Cu7GaAl6O14 in R-3, Cl on O's site by an ML model of the study of a defect (r2SCAN, against HSE06's band edges, with one trapped carrier's self-interaction removed) (remark: further charges may be stable) => defect formation enthalpy at mid-gap E_F under the growth conditions most favourable to the defect 3.97 eV
Ge2 Rh3 in P-3m1, (01-12) surface plane by ML-r2SCAN => γ_surf 1.63 J/m²